Surrogate-model predictions

ML-estimated DFT-HSE06 gives a Ta dopant on a Hf site paired with a Ti dopant on a Hf site in HfO2 (space group Pca21, No. 29) (remark: shallow levels aren't counted) a transition level above valence band (-1/-2) of 5.21 eV.
estimated DFT-HSE06 gives a N dopant on a Si site paired with the O interstitial in 4H-CSi a binding energy (positive if they attract) (between neutral defects) of 1.49 eV.
ML-predicted DFT-r2SCAN gives migration of the Ag_Al–Va_Al pair in corundum Al2O3 (q = -5) a migration barrier of 2.34 eV.
surrogate DFT-HSE06 gives interstitial Be next to interstitial Fe in wurtzite GaN (space group P63mc) (remark: shallow levels aren't counted) a transition level above valence band (+4/+3) of 0.22 eV.